These calculated values have been blurred a little, so none is exact

When a defect pair of lanthanum at the hafnium position and the copper interstitial in monoclinic hafnium(IV) oxide (P2_1/c) is calculated with approximate HSE, the pairing energy (La(Hf)′ + Cu(i)• -> (La(Hf)–Cu(i))×, > 0 is attractive) is 0.24 eV. We ran approximate HSE on a defect pair of magnesium at the aluminum position and zinc at the aluminum position in α-aluminum(III) oxide and found that its pairing energy (Mg(Al)× + Zn(Al)• -> (Mg(Al)–Zn(Al))•, > 0 is attractive) is 0.21 eV. We ran approximate HSE on Ga on Si's site next to Sb on Si's site in diamond cubic Si (Fd-3m) and found that its pairing energy (Ga(Si)′ + Sb(Si)• -> (Ga(Si)–Sb(Si))×, > 0 is attractive) is 0.73 eV. We ran approximate HSE on a defect pair of germanium at the gallium position and lithium at the gallium position in wurtzite gallium mononitride (P6_3mc) and found that its acceptor ionization energy (0/−) is 1.43 eV. When Va(Te)-mediated As(Te) diffusion in zinc-blende cadmium(II) telluride (F-43m) (+1 charge state) is calculated with approximate HSE, the energy barrier for three-dimensional migration is 1.98 eV. When Va(Mo)-mediated W(Mo) diffusion in bcc molybdenum (Im-3m) is calculated with approximate r²SCAN, the energy barrier for three-dimensional migration is 1.89 eV. When Va(Zr)-mediated Y(Zr) diffusion in monoclinic zirconium(IV) oxide (P2_1/c) (-5 charge state) is calculated with approximate r²SCAN (remark: The guest and the vacancy have formal charges of one sign, so they may repel, and be kept together only by the definition), the ΔEm ([0 0 1] direction) is 2.41 eV. We ran approximate HSE on a defect pair of oxygen at the carbon position and sulfur at the carbon position in 4H-carborundum (remark: O_C–S_C(+4) may not be converged) and found that its pairing energy (O(C)•• + S(C)•• -> (O(C)–S(C))••••, > 0 is attractive) is -1.86 eV. When P on Si's site next to P on Si's site in HfSiO4 (I41/amd) is calculated with approximate HSE, the (0/2−) CTL above the VBM is 5.7 eV. When Va(W)-mediated Mg(W) diffusion in bcc wolfram (Im-3m) is calculated with approximate r²SCAN, the energy barrier for three-dimensional migration is 1.87 eV. We ran approximate HSE on a defect pair of tantalum at the hafnium position and a vacant oxygen site in ordered Hf0.5Zr0.5O2 (Pc) (long-range-ordered alloy) (remark: some electrons of Ta_Hf(-3) may be the host's own) and found that its pairing energy (Ta(Hf)′′′ + Va(O)× -> (Ta(Hf)–Va(O))′′′, > 0 is attractive) is 1.37 eV. We ran approximate HSE on a defect pair of carbon at the nitrogen position and calcium at the aluminum position in wurtzite aluminium nitride (remark: C_N–Ca_Al(+4) may not be converged) and found that its pairing energy (C(N)••• + Ca(Al)• -> (C(N)–Ca(Al))••••, > 0 is attractive) is 2.81 eV. We ran approximate r²SCAN on migration of the antimony interstitial in β-trisilicon tetranitride (P6_3/m) (-1 charge state) and found that its ΔEm ([0 0 1] direction) is 0.13 eV. When O on P's site next to a vacancy of Ga in zinc-blende GaP (F-43m) is calculated with approximate HSE (remark: v_Ga can rearrange into a lower defect), the pairing energy (Fermi energy at the conduction band edge, > 0 is attractive) is 0.68 eV. When a defect pair of tungsten at the indium position and the hydrogen interstitial in cubic diindium trioxide is calculated with approximate HSE, the pairing energy (W(In)••• + H(i)• -> (W(In)–H(i))••••, > 0 is attractive) is -1.08 eV. We ran approximate HSE on a defect pair of fluorine at the oxygen position and fluorine at the oxygen position in cubic yttrium sesquioxide and found that its (−/2−) CTL above the VBM is 5.58 eV. When a defect pair of the hydrogen interstitial and the hydrogen interstitial in rock-salt magnesium monoxide is calculated with approximate HSE, the pairing energy (Fermi energy at the valence band edge, > 0 is attractive) is 0.05 eV. When migration of the tin interstitial in β-gallium sesquioxide (C2/m) (+4 charge state) is calculated with approximate r²SCAN (remark: r2SCAN's barrier changed by +0.36 eV from the smaller supercell to the larger, so it may not be converged in the cell's size; In r2SCAN a form with the displaced host atom further from the guest, or the host further rearranged, lies up to 0.5 eV below the lowest compact form), the ΔEm ([0 0 1] direction) is 1.42 eV. We ran approximate HSE on C on O's site next to interstitial Li in alpha-quartz SiO2 (P3221) and found that its pairing energy (C(O)′ + Li(i)• -> (C(O)–Li(i))×, > 0 is attractive) is 1.68 eV. We ran approximate r²SCAN on migration of the tantalum interstitial in ordered zinc-blende In0.5Ga0.5As (P-4m2) (+2 charge state, unpaired electrons: 1) (remark: The search reached its limit of time before it had tried every likely hop, so a lower path is likelier than usual) and found that its E_mig within the (0 0 1) plane is 1.33 eV. We ran approximate r²SCAN on migration of the titanium interstitial in bixbyite scandium sesquioxide (Ia-3) (+4 charge state) (remark: r2SCAN's barrier changed by -0.44 eV from the smaller supercell to the larger, so it may not be converged in the cell's size; In r2SCAN a form with the displaced host atom further from the guest, or the host further rearranged, lies up to 0.1 eV below the lowest compact form) and found that its energy barrier for three-dimensional migration is 1.32 eV. We ran approximate HSE on a defect pair of magnesium at the indium position and a vacant indium site in zinc-blende indium monophosphide (remark: Mg_In–v_In(0) can rearrange into a lower defect; the host may rearrange around Mg_In–v_In(0); Mg_In–v_In can rearrange into a lower defect; v_In(0) can rearrange into a lower defect; the host may rearrange around v_In(0); v_In can rearrange into a lower defect) and found that its pairing energy (neutral defects, > 0 is attractive) is 1.7 eV. We ran approximate HSE on a defect pair of a substitutional boron dopant and a substitutional boron dopant in cubic diamond (carbon) and found that its pairing energy (B(C)′ + B(C)′ + 2 h⁺ -> (B(C)–B(C))×, > 0 is attractive) is 2.24 eV. We ran approximate HSE on Si on Sb's site next to a vacancy of Sb in zinc-blende GaSb (F-43m) (remark: Si_Sb–v_Sb(-2) can rearrange into a lower defect; the host may rearrange around Si_Sb–v_Sb(-2); Si_Sb–v_Sb can rearrange into a lower defect; v_Sb(-1) can rearrange into a lower defect; v_Sb can rearrange into a lower defect) and found that its pairing energy (Si(Sb)′ + Va(Sb)′ -> (Si(Sb)–Va(Sb))′′, > 0 is attractive) is -0.05 eV. We ran approximate r²SCAN on Ru migration by the interstitial mechanism in TiO2 (I41/amd) (anatase, charge +2) and found that its energy barrier for three-dimensional migration is 1.76 eV. When aluminum at the germanium position in α-quartz germanium(IV) oxide (P3_121) is calculated with approximate HSE, the acceptor ionization energy (0/−) is 1.7 eV. We ran approximate HSE on N on O's site in hexagonal La2O3 (P-3m1) (remark: the host may rearrange around N_O(+5); N_O(+5) may not be converged; N_O(+4) may not be converged) and found that its (5+/4+) CTL above the VBM is 1.5 eV. When a defect pair of sulfur at the arsenic position and silicon at the arsenic position in zinc-blende gallium monoarsenide is calculated with approximate HSE, the pairing energy (S(As)• + Si(As)′ -> (S(As)–Si(As))×, > 0 is attractive) is 0.15 eV. When migration of the zinc interstitial in orthorhombic disilicon dinitride oxide (Cmc2_1) (+2 charge state) is calculated with approximate r²SCAN, the ΔEm ([0 0 1] direction) is 0.61 eV. We ran approximate HSE on migration of the tin interstitial in zircon-type ZrSiO4 (I4_1/amd) (neutral) and found that its ΔEm ([0 0 1] direction) is 0.79 eV. When migration of the phosphorus interstitial in rhombohedral lanthanum aluminium oxide (R-3c) (-1 charge state) is calculated with approximate HSE (remark: r2SCAN's barrier changed by -0.32 eV from the smaller supercell to the larger, so it may not be converged in the cell's size), the energy barrier for three-dimensional migration is 0.97 eV. When migration of the hafnium interstitial in wurtzite zinc monoxide (P6_3mc) (+4 charge state) is calculated with approximate HSE, the E_mig within the (0 0 1) plane is 2.14 eV.